formula, space group, theory, electron effective mass m* [m₀]
NaCu3Te2, R-3m, ML-DFT (r2SCAN), 0.163
MnO(AsO4), C2/c, ML-r2SCAN+U, 1.80
NiPu2O8, C2/m, ML-DFT (r2SCAN), 2.39
C30H18N4, I4, ML-r2SCAN+rVV10, 4.3
K4PoO4, P-1, ML-DFT (r2SCAN), 4.6
K2MnGeF6, R-3, ML-r2SCAN+U, 1.11
Zn4Se3S, Pmm2, ML-r2SCAN+rVV10, 0.155
KNbOF4, C2, ML-r2SCAN+rVV10, 6.9